formula & space group & system & method & remark & result \\
\hline
Fm-3m Li2S(110) on P-3m1 CaMg2As2(0001) & - & - & ML-r2SCAN+rVV10 & this method failed a lab check & work of interfacial separation 0.8 J/m^2 \\
cubic GaLa3C & Pm-3m, No. 221 & (111) surface & ML-r2SCAN & - & surface energy σ 0.8 J/m^2 \\
amorphous SiO2/HfO2 with an oxide layer of 75% Be and 25% Sn & - & - & ML-r2SCAN & a learned potential made the glass; this method failed a lab check; the HfO2 is largely crystalline & threshold-voltage change (ΔVTH) 0.06 V \\
orthorhombic Ba2ZnAs2(010) on cuprite Cu2O(111) & - & - & ML-r2SCAN+rVV10 with HSE06 band edges & - & valence band offset of Ba2ZnAs2 with respect to Cu2O 0.7 eV \\